Surrogate-model predictions

With surrogate r²SCAN, we obtain for migration of the Ag interstitial in tetragonal SnO (2+ charge state) a migration barrier of 0.53 eV.
With ML-predicted HSE, we obtain for the Si<sub>O</sub>–Lu<sub>Hf</sub> center in monoclinic HfO<sub>2</sub> in P2<sub>1</sub>/c (remark: shallow levels aren't counted) a transition level above valence band (-1/-2) of 3.66 eV.
Calculations on migration of the Y interstitial in orthorhombic Si<sub>2</sub>N<sub>2</sub>O (3+ charge state) with ML-estimated r²SCAN yield a migration barrier of 1.3 eV.
Calculations on the Mn<sub>Zn</sub>–Cu<sub>Zn</sub> center in sphalerite ZnSe with ML-predicted HSE yield a binding energy (positive if they attract) (Cu_Zn(-1) + Mn_Zn(-1) → Cu_Zn–Mn_Zn(-2)) of -0.31 eV.
Calculations on the Cr<sub>i</sub>–I<sub>Ge</sub> center in zinc-blende Si<sub>0.5</sub>Ge<sub>0.5</sub> in F-43m (atomically ordered alloy) with estimated HSE yield a binding energy (positive if they attract) (I_Ge(+1) + Cr_i(0) → I_Ge–Cr_i(+1)) of 0.92 eV.
With surrogate HSE, we obtain for the Nb<sub>Zr</sub>–Ba<sub>Zr</sub> center in monoclinic ZrO<sub>2</sub> in P2<sub>1</sub>/c (remark: shallow levels aren't counted) a transition level above valence band (+1/-1) of 1.43 eV.
Calculations on the F<sub>i</sub>–Re<sub>Hf</sub> center in HfSiO<sub>4</sub> in I4<sub>1</sub>/amd with ML-estimated HSE yield a binding energy (positive if they attract) (Re_Hf(+3) + F_i(-1) → Re_Hf–F_i(+2)) of 1.48 eV.
With ML-HSE, we obtain for the V<sub>O</sub>–Sn<sub>Al</sub> center in sapphire (Al<sub>2</sub>O<sub>3</sub>) a binding energy (positive if they attract) (Sn_Al(-1) + v_O(-1) → Sn_Al–v_O(-2)) of 2.45 eV.